In place of calculations or measurements, all entries below give a machine-learned model's estimate of what the named method would yield. Some random noise has been added.

Checked the ML-estimated r²SCAN interfacial work of separation for Mo(110)/LaScO₃(010) (orthorhombic perovskite structure) with 10.7 atoms of F per square nanometre between film and substrate (remark: not checked against measurements) and got about 1.38 J/m².
The relaxed separation energy per unit area obtained with ML-estimated r²SCAN for Sb(0001) on Re-terminated ReB₂(0001) (rhenium diboride structure) with an amount of C equivalent to 0.57 ML trapped beneath the film (remark: not checked against measurements) is 1.3 J/m².
Estimated pairing energy (energy cost of separating the pair) for neutral pair from neutral constituents for a nearest-neighbor Pt_Si–Zn_i pair in zinc-blende GeSi (compositionally ordered alloy) (ML-estimated HSE): 1.8 eV.
For reference, the ML-estimated r²SCAN segregation energy (negative when the best interface site is more stable than a site inside the semiconductor) for an extra W atom between lattice sites at the junction of Ni₂Si and SiGe(110) (remark: an idealized interface) is -2.14 eV.
ML-estimated HSE binding energy Eb (energy released on pairing) for neutral pair from neutral constituents for Mn in an interstitial position neighboring Li at the Ga position in wurtzite gallium(III) nitride (P6₃mc): 5.5 eV.
The ML-estimated r²SCAN data give the solute segregation energy (energy with the dopant at its preferred interface site less that with it in the semiconductor) for a single C atom replacing Si at the interface between LaCu₂ and Si(001) (remark: an idealized interface) as -1.1 eV.
Based on ML-estimated HSE, the binding energy (isolated defects minus complex) for neutral defects for a Bi–Ag defect pair (Bi_Si–Ag_i) in zinc-blende SiGe (F-43m, alloy with ordered site occupancy) is estimated at about 0.09 eV.
Estimated Eb (energy released on pairing) for neutral defects for P substituting for B adjacent to Ru substituting for B in cubic boron arsenide (ML-estimated HSE): 0.6 eV.
[ML-estimated HSE] The binding energy Eb (> 0 is attractive) for neutral defects for interstitial Cr next to a Cu substitutional (Cr(i)–Cu(Si)) in Si is 2.02 eV.
For reference, the ML-estimated HSE E_bind for neutral pair from neutral constituents (energy released on pairing) for a nearest-neighbor C(O)–B(i) pair in monoclinic hafnium oxide (No. 14) is about 5.82 eV.
